Estimates, from a fitted model

# ML-estimated band gap [eV]; ML-estimated volume per atom [Å³ per atom]; ML-estimated heat of formation [eV/atom]
KGe$_{5}$LaO$_{12}$, 4.7 14.0 -2.28
CsSmSiSe4, 2.7 31 -1.47
Fd-3m Dy2BaS4, 2.8 26 -2.42
BaCdGeS$_{4}$, 3.3 26 -1.20
AgScTiSSe3, 0.56 22 -1.28
bismuth sulfide (Bi$_{4}$S$_{7}$), 1.2 25 -0.30
Rb1.6Ag0.4Te, 2.7 46 -1.02
EuY2Cl3O3, 3.0 17.4 -3.41
magnesium copper tin sulfide (Mg$_{3}$Cu$_{6}$Sn$_{5}$S$_{14}$), 1.4 21 -0.68
cadmium potassium molybdenum oxide (Cd$_{2}$K$_{2}$Mo$_{3}$O$_{12}$), 3.8 16.7 -1.98
neodymium iridium oxide (Nd$_{4}$Ir$_{3}$O$_{12}$), 0.18 12.5 -2.45
rubidium hafnium molybdenum oxide (Rb$_{2}$HfMo$_{3}$O$_{12}$), 3.5 17.7 -2.38
Al$_{2}$Be$_{3}$S$_{18}$Si$_{6}$, 4.3 21 -1.00
BaAs$_{4}$S$_{7}$, 2.2 24 -0.57
Li$_{0.7}$Na$_{0.3}$HSeO$_{3}$ (#19), 4.9 11.9 -1.33
BSbS, 1.5 18.5 -0.28